At the ML-r²SCAN level, ScTi3Co4 in P-3m1, trigonal shows an absorptive part of the interband relative permittivity at 1.5 eV of 15.
At the ML-r2SCAN+rVV10 level, Sr7MgSn6P in P3m1 shows an absorptive part of the interband relative permittivity at 1.5 eV of 11.
According to ML-r²SCAN, Ti2AsS in R-3m, rhombohedral has an absorptive part of the interband relative permittivity at 1.5 eV of 17.
At the ML-r²SCAN level, Ti10In3Ge2Rh in Pnma, orthorhombic shows an absorptive part of the interband relative permittivity at 1.5 eV of 28.
According to ML-r²SCAN, TaNb2Sn2 in P4/mbm, tetragonal has an absorptive part of the interband relative permittivity at 1.5 eV of 25.
According to ML-r²SCAN, NbTa2Si6 in C222 has an absorptive part of the interband relative permittivity at 1.5 eV of 13.
According to ML-r²SCAN, LaZn11 in I41/amd has an absorptive part of the interband relative permittivity at 1.5 eV of 50.
At the ML-r²SCAN level, TiNbAs2 in P4/mmm, tetragonal shows an absorptive part of the interband relative permittivity at 1.5 eV of 19.
According to ML-r²SCAN, Rh6Ga3Sn2B2 in P-62m, hexagonal has an absorptive part of the interband relative permittivity at 1.5 eV of 21.
According to ML-r²SCAN, LaIrIn2 in Pbcm has an absorptive part of the interband relative permittivity at 1.5 eV of 22.
At the ML-r²SCAN level, RbAg3Cd2 in Cmcm, orthorhombic shows an absorptive part of the interband relative permittivity at 1.5 eV of 20.
At the ML-r²SCAN level, Sr3Y in Pmmm, orthorhombic shows an absorptive part of the interband relative permittivity at 1.5 eV of 15.
According to ML-r²SCAN, PrV6Sn6 in P6/mmm has an absorptive part of the interband relative permittivity at 1.5 eV of 23.
According to ML-r²SCAN, La3Co2Ga4 in C2/m, monoclinic has an absorptive part of the interband relative permittivity at 1.5 eV of 25.
At the ML-r²SCAN level, La3MgPt2Sn3 in P-62m, hexagonal shows an absorptive part of the interband relative permittivity at 1.5 eV of 27.
According to ML-r²SCAN, Ba8ZnGe24Pt3 in P4/mmm has an absorptive part of the interband relative permittivity at 1.5 eV of 22.